Calculated results with some random noise added

A complex of Y replacing Hf and a missing O atom in HfSiO$_{4}$ in I4$_{1}$/amd, #141 was studied in approximate HSE06, where its ε(+/-) − E$_{v}$ equals 3.37 eV. Within approximate HSE06, F on C's site in 4H-SiC in P63mc is found to have an ε(+/0) − E$_{v}$ of 3.32 eV. A complex of La replacing Al and Zr replacing Al in α-Al$_{2}$O$_{3}$ in R$\bar{3}$c, #167 was studied in approximate HSE06, where its ε(+/0) − E$_{v}$ equals 6.31 eV. Within approximate HSE06, Fe replacing Al in AlN is found to have an ε(0/-) − E$_{v}$ of 3.4 eV. Within approximate HSE06, S on O's site next to interstitial N in monoclinic HfO2 in P21/c (remark: S_O–N_i(+6) may not be converged; S_O–N_i(+5) can rearrange into a lower defect; S_O–N_i(+5) may not be converged; S_O–N_i can rearrange into a lower defect; a level of S_O–N_i may be missing) is found to have an ε(6+/5+) − E$_{v}$ of 0.75 eV. A complex of Sn replacing Ga and Ti replacing Ga in β-Ga$_{2}$O$_{3}$ in C2/m, #12 was studied in approximate HSE06, where its ε(2+/+) − E$_{v}$ equals 2.92 eV.